Machine-learning estimates, not calculations

| formula | theory | remark | result |
|---|---|---|---|
| Fm$\bar{3}$m Al(111)/Fm$\bar{3}$m Rb$_{2}$Te(111) stack | ML-r²SCAN+rVV10 | this method failed a lab check: work of separation | work of interfacial separation 0.27 J m-2 |
| Pt(001) on CaF2(111) (fluorite structure) | ML-r²SCAN+rVV10 | this method failed a lab check: a work of adhesion's change between two substrates | work of separation (WoS) 0.47 J m-2 |
| I4/mmm Pa(101)/P6$_{3}$mc ZnO(11$\bar{2}$0) stack | ML-r²SCAN+rVV10 | this method failed a lab check: work of separation | work of interfacial separation 3.41 J m-2 |
| Pm-3m CuAu3(110) on Fm-3m Rh(110) | ML-r²SCAN+rVV10 | - | work of interfacial separation 3.6 J m-2 |
| R$\bar{3}$c LaCuO$_{3}$(01$\bar{1}$2)/Cmce CoGe$_{2}$(111) stack | ML-r²SCAN+rVV10 | - | work of interfacial separation 3.06 J m-2 |
| Fm$\bar{3}$m KCl(100)/Pnma TlF$_{3}$(010) stack | ML-r²SCAN+rVV10 | - | work of interfacial separation 0.44 J m-2 |
| Mg(0001) in contact with PdCoO$_{2}$(01$\bar{1}$2) (delafossite structure) | ML-r²SCAN+rVV10 | this method has passed no lab check, and failed one on pairs that react | work of separation (WoS) 2.42 J m-2 |
| Pm$\bar{3}$m Sc$_{3}$InN(100)/I4/mcm Nb$_{5}$Si$_{3}$(100) stack | ML-r²SCAN+rVV10 | - | work of interfacial separation 3.02 J m-2 |
| Pm-3m KZnF3(110) on P43212 Cu2S(101) | ML-r²SCAN+rVV10 | - | work of interfacial separation 0.58 J m-2 |
| C2/m Ta2Te3(20-1) on Fm-3m TaN(100) | ML-r²SCAN+rVV10 | - | work of interfacial separation 1.11 J m-2 |
| I41md NbP(101) on Pnma NiSi(001) | ML-r²SCAN+rVV10 | - | work of interfacial separation 3.01 J m-2 |
| P3$_{1}$21 Te(10$\bar{1}$0)/I4/mmm Na$_{2}$HgO$_{2}$(001) stack | ML-r²SCAN+rVV10 | - | work of interfacial separation 0.22 J m-2 |
| P6322 Ni3N(0001) on Im-3m W(110) | ML-r²SCAN+rVV10 | - | work of interfacial separation 5.67 J m-2 |
| Be(0001) on TiSi2(111) (C54 structure) | ML-r²SCAN+rVV10 | this method has passed no lab check, and failed one on pairs that react | work of separation (WoS) 1.94 J m-2 |
| Pnma Ir$_{2}$Si(010)/I$\bar{4}$ ZnGa$_{2}$S$_{4}$(100) stack | ML-r²SCAN+rVV10 | this method failed a lab check: work of separation | work of interfacial separation 1.37 J m-2 |
| Pm-3m Sc3InN(110) on I-42d CdSnAs2(101) | ML-r²SCAN+rVV10 | this method failed a lab check: work of separation | work of interfacial separation 2.15 J m-2 |